Machine-learning estimates, not calculations

Formula	System	Theory	Eb (energy released on pairing) for neutral pair from neutral constituents [eV]
AlN	nearest-neighbor Mn(Al)–Nᵢ pair	ML-predicted HSE06	1.7